ML-HSE06 predicts that Si16H17NO (P2_1, monoclinic) has an estimated electronic band gap of 2.8 eV. ML-DD-r2SCANH with spin-orbit coupling predicts that diopside-type MgCaGe2O6 has an estimated electronic band gap of 6.9 eV. ML-HSE06 predicts that MgMoO4 (P2/c) has an estimated electronic band gap of 3.9 eV. ML-HSE06 gives K6Ta3C2Cl12F14 (Pca21) an estimated electronic band gap of 2.0 eV. ML-HSE06 predicts that Th2Ba2Ge3O12 (I4_1/acd, tetragonal) has an estimated electronic band gap of 5.2 eV. ML-HSE06 predicts that U15Sc16AgN48 (P1, triclinic) has an estimated electronic band gap of 1.3 eV. ML-GW (G₀W₀@r2SCAN) predicts that RbUO3Cl (P21/m) has an estimated electronic band gap of 4.7 eV. ML-G0W0 with spin-orbit coupling predicts that MnMgBaB2O6 (P2_1, monoclinic) has an estimated electronic band gap of 5.3 eV. ML-HSE06 gives Dy3CdO2(AlH4)2Br4F (P3) (remark: 4f levels left out) an estimated electronic band gap of 4.0 eV. ML-HSE06 gives CoTcCl6 (R-3) an estimated electronic band gap of 2.7 eV. ML-HSE06 gives Li5ZrO5 (C2/m) an estimated electronic band gap of 1.5 eV. ML-GW (G₀W₀@r2SCAN) predicts that SmNaO2 (R-3m) (remark: 4f levels left out) has an estimated electronic band gap of 6.3 eV. ML-HSE06 predicts that Be12Sb4O21 (Cmc21) has an estimated electronic band gap of 4.6 eV. ML-HSE06 predicts that Er2Rb3Cl9 (P-3m1, trigonal) (remark: 4f levels left out) has an estimated electronic band gap of 6.1 eV. ML-HSE06 gives Pu3Np2O10 (Pc, monoclinic) an estimated electronic band gap of 1.3 eV. ML-HSE06 predicts that SrLiCu3Sb5 (Fddd) has an estimated electronic band gap of 0.0 eV. ML-HSE06 gives LiN3VS4 (P-43m, cubic) an estimated electronic band gap of 0.4 eV. ML-GW (G₀W₀@r2SCAN) predicts that CsB4CN3 (Cmcm, orthorhombic) has an estimated electronic band gap of 2.6 eV. ML-HSE06 predicts that Al7GaAc8O24 (P-1, triclinic) has an estimated electronic band gap of 5.9 eV. ML-HSE06 gives GaCa3Na3P4 (Pc, monoclinic) an estimated electronic band gap of 1.8 eV. ML-HSE06 gives CuSr2LiP2 (P-6m2, hexagonal) an estimated electronic band gap of 1.2 eV. ML-HSE06 predicts that ZnMg15S16 (Im-3m, cubic) has an estimated electronic band gap of 3.4 eV. ML-HSE06 predicts that HgMg2Se2 (Fdd2, orthorhombic) has an estimated electronic band gap of 1.9 eV. ML-HSE06 gives MgGa2S4 (magnesium thiogallate) (P-42m, tetragonal) an estimated electronic band gap of 3.2 eV.